These calculated values have been blurred a little, so none is exact

We ran approximate HSE06 on the nearest-neighbour configuration of one Si atom in place of a host Hf atom and the Al_Hf substitutional defect in monoclinic HfO2 (remark: the host may rearrange around Al_Hf–Si_Hf(+2); the host may rearrange around Al_Hf(+1)) and found that its binding energy evaluated at the host's own trapped hole's level is 0.43 eV.